Estimates, from a fitted model

Columns: ML-estimated bulk modulus K [GPa]; ML-estimated thermal conductivity κ [W/(cm K)]
trigonal Mn₁.₂Nb₂Fe₂.₈O₉ (space group P3̄c1) = 149 0.024
YFe₄Sb₁₂ = 92 0.016
Sm₂Hf₂Te₇ = 41.9 0.0075
MnNi2PbO6 = 167 0.036
Sr₃Pr₄P₂Se₈S₆ = 46.6 0.0077
Zr₀.₄₃Ni₂Mo₃N₀.₅₇ = 277 0.12
Ti₀.₉Mn₀.₁ = 108 0.10
WTaV = 243 0.45
LiGaAg₂F₆ = 64 0.012
Ti₂CTe = 144 0.21
W₂N = 382 0.28
Sc₀.₅Zr₀.₆F₃.₄ = 56 0.051
Ti2GaO = 165 0.16
W₀.₂Mo₀.₈O₂ = 234 0.12
ZnLiP₀.₉₄N₀.₀₆ = 66 0.056
HoBi₃S₂O₁₂ = 83 0.012
Mg0.79Fe0.21O = 161 0.10
Sn8H12BP (space group P-1) = 19.5 0.034
F₂ = 4.01 0.023
La₆SiIr₆O₂₃ = 167 0.024
TiO₁.₈₄S₀.₁₆ = 178 0.033
In₀.₅₃₉Ta₂.₈₈Re₀.₁₂O₄ = 211 0.040
Ba₂SrSi₂O₇ = 83 0.016
Cs₃Zr₂As₅O₁₈ = 46.7 0.019